GeICl (Pnma) | ML-r²SCAN+rVV10 shifted to the HSE06 gap | birefringence in the long-wavelength limit: 0.28
ScBa2Cl7 (P2_1) | ML-r²SCAN+rVV10 shifted to the HSE06 gap | birefringence in the long-wavelength limit: 0.0191
Li6KCsSi2O8 (C2/m) | ML-r²SCAN shifted to the HSE06 gap | birefringence in the long-wavelength limit: 0.0132
Fe2ScO5 (Pbam) | ML-r²SCAN+U shifted to the HSE06 gap | birefringence in the long-wavelength limit: 0.256
KVO2(SO4) (P212121) | ML-r²SCAN shifted to the HSE06 gap + SOC | birefringence in the long-wavelength limit: 0.116
RaMnTeSe6 (P312) | ML-r²SCAN shifted to the HSE06 gap | birefringence in the long-wavelength limit: 0.47
B16H28CoN10O10 (P-1) | ML-r²SCAN+rVV10 shifted to the HSE06 gap | birefringence in the long-wavelength limit: 0.096
Sn2NiS4 (Cm) | ML-r²SCAN shifted to the HSE06 gap | birefringence in the long-wavelength limit: 0.30
Na2MgO2 (Ibam) | ML-r²SCAN+rVV10 shifted to the HSE06 gap | birefringence in the long-wavelength limit: 0.029
Na2Sr2CaSnO6 (Fddd) | ML-r²SCAN shifted to the HSE06 gap | birefringence in the long-wavelength limit: 0.0109
RhLiNaF5 (C2/c) | ML-r²SCAN shifted to the HSE06 gap | birefringence in the long-wavelength limit: 0.069
C12H13N5Bi2S (P-1) | ML-r²SCAN+rVV10 shifted to the HSE06 gap | birefringence in the long-wavelength limit: 0.31
C26H10F2P4Br2 (P-1) | ML-r²SCAN+rVV10 shifted to the HSE06 gap | birefringence in the long-wavelength limit: 0.46
MoS2Cl3 (P21/c) | ML-r²SCAN+U+rVV10 shifted to the HSE06 gap | birefringence in the long-wavelength limit: 0.174
C16H13NO3 (P-1) | ML-r²SCAN+rVV10 shifted to the HSE06 gap | birefringence in the long-wavelength limit: 0.48
CuCsSe (I4_122) | ML-r²SCAN+rVV10 shifted to the HSE06 gap | birefringence in the long-wavelength limit: 0.221
CdCaK2Sb2 (Ibam) | ML-r²SCAN+rVV10 shifted to the HSE06 gap | birefringence in the long-wavelength limit: 0.151
ReNiTl2Cl8 (P-1) | ML-r²SCAN+rVV10 shifted to the HSE06 gap | birefringence in the long-wavelength limit: 0.079
AgSbP2S6 (P21) | ML-r²SCAN shifted to the HSE06 gap | birefringence in the long-wavelength limit: 0.213
B22P3Se4 (P-3m1) | ML-r²SCAN shifted to the HSE06 gap | birefringence in the long-wavelength limit: 0.179
TlInGa2Cl4 (P2/m) | ML-r²SCAN+rVV10 shifted to the HSE06 gap | birefringence in the long-wavelength limit: 0.0142
Cs2GeSe3 (P21/c) | ML-r²SCAN+rVV10 shifted to the HSE06 gap | birefringence in the long-wavelength limit: 0.105
TiPbLi2O4 (Pmn2_1) | ML-r²SCAN shifted to the HSE06 gap + SOC | birefringence in the long-wavelength limit: 0.042
MoBiBO6 (P2_1) | ML-r²SCAN shifted to the HSE06 gap | birefringence in the long-wavelength limit: 0.074